| Crystal | Symmetry | Functional | Result |
|---|---|---|---|
| Sr6Te5Se | C2/m | ML-DFT-HSE06 | atomic volume 36.5 Å³/atom |
| MgMo$_3$Se$_4$ | P-1 | ML-r2SCAN shifted to the HSE06 gap | direct-transition absorption coefficient α(589 nm) 7.2 per μm |